ML estimates for real and hypothetical materials (not first-principles results)

Calculations on La₂HoGe₂As₉Se in P-4m2, #115 with ML-r2SCAN meta-GGA (remark: 4f levels left out) yield a predicted band gap with spin-orbit coupling of 0.00 eV. With ML-r2SCAN meta-GGA, we obtain for BaPd4Sn8 in I4/mmm an interband ε2 (1 eV) of 50.2. With ML-r2SCAN meta-GGA, we obtain for Mn₄Ag₃ in Immm, #71 a reflectance (550 nm) of 51.9 %. With ML-r2SCAN meta-GGA, we obtain for Dy₆Sc₆Ta₁₀InGe in P4/mmm, #123 a plasmonic quality −ε1/ε2 at 633 nm of 0.21.